Surrogate-model predictions

Formula & Theory & Remark & Work of separation W$_{sep}$ [J/m^2] \\
\hline
orthorhombic yttrium monosilicide (010)/ζ-Fe2N-type ditungsten carbide (101) stack & ML-r2SCAN+rVV10 & - & 2.65 \\
NaCl-type neodymium monosulfide (100)/MAX-phase Zr$_2$InN (0001) stack & ML-r2SCAN+rVV10 & - & 1.94 \\
scandium (0001)/palladium silicide (10$\bar{1}$1) interface & ML-r2SCAN+rVV10 & this method has passed no lab check, and failed one on pairs that react & 3.68 \\
trigonal silicon ditelluride (10$\bar{1}$0)/tantalum nitride (10$\bar{1}$0) [P$\bar{6}$2m] stack & ML-r2SCAN+rVV10 & - & 2.28 \\
P-3m1 HfSe2(0001) on P-3m1 BaMg2P2(0001) & ML-r2SCAN+rVV10 & - & 0.47 \\
hexagonal yttrium diboride (10$\bar{1}$0)/trigonal magnesium bromide (0001) stack & ML-r2SCAN+rVV10 & this method failed a lab check: work of separation & 0.5 \\
orthorhombic nickel monosilicide (011)/trigonal titanium ditelluride (0001) stack & ML-r2SCAN+rVV10 & - & 0.83 \\
Pmc21 AlGaN2(110) [wurtzite (10-10)] on Immm LiC(101) & ML-r2SCAN+rVV10 & - & 1.12 \\
hexagonal La$_{10}$Si$_8$O$_3$ (10$\bar{1}$0)/α-Ta (100) stack & ML-r2SCAN+rVV10 & - & 2.79 \\
I4/mcm Cr5B3(001) on P63/mmc Mg(0001) & ML-r2SCAN+rVV10 & - & 2.85 \\
hexagonal Nb$_3$Se$_4$ (10$\bar{1}$0)/tetragonal titanium hydride (101) stack & ML-r2SCAN+rVV10 & - & 1.27 \\
orthorhombic titanium monosilicide (001)/trigonal CaZn$_2$As$_2$ (0001) stack & ML-r2SCAN+rVV10 & this method failed a lab check: work of separation & 1.48 \\
CrSi2-type tantalum digermanide (10$\bar{1}$0)/hexagonal cobalt (10$\bar{1}$0) stack & ML-r2SCAN+rVV10 & - & 3.44 \\
tetragonal tungsten disilicide (001)/ε-GaSe (0001) stack & ML-r2SCAN+rVV10 & this method failed a lab check: work of separation & 0.43 \\
R-3c InF3(01-12) on Pm-3m KMgH3(110) & ML-r2SCAN+rVV10 & - & 1.8 \\
Fd-3m YPt2(110) on Fm-3m PtIn2(110) & ML-r2SCAN+rVV10 & - & 2.44 \\
Fm-3m Cu(100) on P63/mmc Ta3AlC2(0001) & ML-r2SCAN+rVV10 & - & 4.2 \\
cubic yttrium antimonide (100)/tetragonal tantalum dioxide (100) stack & ML-r2SCAN+rVV10 & - & 1.02 \\
orthorhombic Pt$_2$Ge$_3$ (100)/α-Al (111) stack & ML-r2SCAN+rVV10 & - & 2.66 \\
tetragonal dihafnium silicide (001)/rhombohedral TiNb$_3$O$_6$ (10$\bar{1}$1) stack & ML-r2SCAN+rVV10 & this method failed a lab check: work of separation & 2.33 \\
hafnium (0001)/α-silicon nitride-structured silicon nitride (0001) interface & ML-r2SCAN+rVV10 & this method failed its lab check & 3.4 \\
Co2Si-type dinickel germanide (100)/tetragonal Nb$_5$Te$_4$ (110) stack & ML-r2SCAN+rVV10 & - & 1.72 \\
orthorhombic tin tungstate (010)/rhombohedral RbLuSe$_2$ (10$\bar{1}$4) stack & ML-r2SCAN+rVV10 & - & 0.37 \\
orthorhombic strontium zinc oxide (001)/CaFe2O4-type strontium yttrium oxide (100) stack & ML-r2SCAN+rVV10 & - & 1 \\
P63/mmc LiNbO2(0001) on R-3m LaCuO2(11-20) & ML-r2SCAN+rVV10 & - & 1.27 \\
R-3m HgIn(11-20) on Pm-3m Na3OCl(110) & ML-r2SCAN+rVV10 & this method failed a lab check: work of separation & 0.86 \\
cubic LuMg (111)/4H silicon carbide (0001)A stack & ML-r2SCAN+rVV10 & this method failed a lab check: work of separation & 4.42 \\
P63/mmc MnSb(10-11) on Cmce KO(111) & ML-r2SCAN+rVV10 & this method failed a lab check: work of separation & 0.57 \\
hexagonal magnesium (10$\bar{1}$0)/silicon carbide (110) [F$\bar{4}$3m] stack & ML-r2SCAN+rVV10 & this method failed a lab check: work of separation & 2.4 \\
hexagonal dysprosium (0001)/orthorhombic Sr$_2$PdO$_3$ (001) stack & ML-r2SCAN+rVV10 & this method failed a lab check: work of separation & 1.95 \\
hexagonal cadmium (0001)/cubic boron nitride (111)B stack & ML-r2SCAN+rVV10 & this method failed a lab check: work of separation & 1.03 \\
Pn-3m Ag2O(110) on P-3m1 HfS2(0001) & ML-r2SCAN+rVV10 & - & 0.73 \\